Approximate values from a learned model.

Task: estimate the ML-r²SCAN+rVV10 result for C2H12B2N2 (P21/c).
Answer: slope of E_g versus pressure 52 meV/GPa

Task: estimate the ML-r²SCAN+U result for TiHfMnO6 (Cc).
Answer: slope of E_g versus pressure 17 meV/GPa